monoclinic KMgTlBr3Cl3 (space group P2, no. 3) was studied in ML-r2SCAN + spin-orbit coupling, where its conduction band spin splitting parameter αc equals 0.0723 eV Å.
Gd2MgO4 (space group Cmce) was studied in ML-r2SCAN + spin-orbit coupling, where its conduction band spin splitting parameter αc equals 0.0000 eV Å.
Within ML-r2SCAN + spin-orbit coupling, tetragonal KTlCa2F6 (space group P4/mmm, no. 123) is found to have a conduction band spin splitting parameter αc of 0.0000 eV Å.
Within ML-r2SCAN + spin-orbit coupling, KPaBr6 (space group R-3m) is found to have a conduction band spin splitting parameter αc of 0.0000 eV Å.
Within ML-r2SCAN + spin-orbit coupling, monoclinic Sr3NF3 (space group P21/m, no. 11) is found to have a conduction band spin splitting parameter αc of 0.0000 eV Å.
monoclinic Cs2KBiF6 (space group P21/c, no. 14) was studied in ML-r2SCAN + spin-orbit coupling, where its conduction band spin splitting parameter αc equals 0.0000 eV Å.
Within ML-r2SCAN + spin-orbit coupling, Cs15ICl2O18 (space group R-3c) is found to have a conduction band spin splitting parameter αc of 0.0000 eV Å.
Within ML-r2SCAN + spin-orbit coupling, orthorhombic Rb2NiS2 (space group Immm, no. 71) is found to have a conduction band spin splitting parameter αc of 0.0000 eV Å.